Machine-learning estimates, not calculations

Task: estimate the surrogate hybrid DFT (HSE06) result for Ba on Hf's site next to a vacancy of Hf in monoclinic HfO2 (P21/c).
Answer: E_bind (positive if bound) for Ba_Hf× + V_Hf× → (Ba_Hf–V_Hf)× 2.66 eV

Q: What does surrogate hybrid DFT (HSE06) give for a Mg–Cd defect pair (Mg_Zr–Cd_Zr) in m-zirconia?
A: The E_bind (positive if bound) for Cd_Zr′′ + Mg_Zr× → (Cd_Zr–Mg_Zr)′′ is 0.77 eV.

Task: estimate the ML-estimated hybrid DFT (HSE06) result for a Co–As defect pair (Coᵢ–As_N) in wurtzite gallium nitride (P6₃mc, #186).
Answer: E_bind (positive if bound) for As_N× + Coᵢ•• → (As_N–Coᵢ)•• 0.28 eV

Q: What does ML-estimated hybrid DFT (HSE06) give for a Sb–N defect pair (Sb_Si–N_Si) in 3C-silicon carbide (remark: shallow levels aren't counted)?
A: The (1+/0) charge transition level above the VBM is 1.92 eV.

Q: What does ML-estimated hybrid DFT (HSE06) give for a Co–Cl defect pair (Coᵢ–Cl_O) in alpha-alumina?
A: The E_bind (positive if bound) for Cl_O• + Coᵢ••• → (Cl_O–Coᵢ)•••• is -1 eV.